Estimated by a model fitted to DFT

* cubic ZrRh3(111)/cubic Laves phase PrMg2(111): ML-estimated r²SCAN+rVV10 work of separation per unit area 3.3 J m⁻²
* P42/mnm TiO2(100) on Fm-3m NaCl(100): ML-estimated r²SCAN+rVV10 work of separation per unit area 0.2 J m⁻²
* hexagonal SrIn2P2(0001)/cubic MgS(100): ML-estimated r²SCAN+rVV10 work of separation per unit area 0.6 J m⁻²
* trirutile MgSb2O6(001)/rhombohedral KNdTe2(10-14): ML-estimated r²SCAN+rVV10 work of separation per unit area 1.7 J m⁻²
* tetragonal TaMoN(001)/cubic Ir3Ge7(100): ML-estimated r²SCAN+rVV10 work of separation per unit area 1.7 J m⁻²
* AlB2-type ThNi2(10-11)/cubic LaCd(110): ML-estimated r²SCAN+rVV10 work of separation per unit area 2.2 J m⁻²
* cubic Ni3Ge(111)/body-centered cubic Ta(110): ML-estimated r²SCAN+rVV10 work of separation per unit area 4.8 J m⁻²
* Cmcm HfGe2(021) on Im-3m W(110): ML-estimated r²SCAN+rVV10 work of separation per unit area 3.9 J m⁻²
* cubic ZrMo2(111)/body-centered cubic Nb(110): ML-estimated r²SCAN+rVV10 work of separation per unit area 5.4 J m⁻²
* WC-type ZrTe(10-11)/monoclinic LuTaO4(010): ML-estimated r²SCAN+rVV10 (remark: this method failed a lab check: work of separation) work of separation per unit area 1.4 J m⁻²
* hexagonal TaSi2(10-10)/cubic MgSe2(100): ML-estimated r²SCAN+rVV10 (remark: this method failed a lab check: work of separation) work of separation per unit area 1.9 J m⁻²
* B2 PrHg(110)/B2 HoHg(110): ML-estimated r²SCAN+rVV10 work of separation per unit area 2.2 J m⁻²
* film of Re(0001) on Mo-terminated Mo3Si(001): ML-estimated r²SCAN+rVV10 (remark: this method has passed no lab check, and failed one on pairs that react) interface separation energy 4.5 J m⁻²
* I4/mcm Hf2Ge(112) on Fm-3m K2Pt(111): ML-estimated r²SCAN+rVV10 (remark: this method failed a lab check: work of separation) work of separation per unit area 1.9 J m⁻²
* palmierite-type Sr3V2O8(0001)/tetragonal SnO2(101): ML-estimated r²SCAN+rVV10 work of separation per unit area 1.1 J m⁻²
* hexagonal Tc(10-10)/orthorhombic CaTiO3(010): ML-estimated r²SCAN+rVV10 (remark: this method failed a lab check: work of separation) work of separation per unit area 2 J m⁻²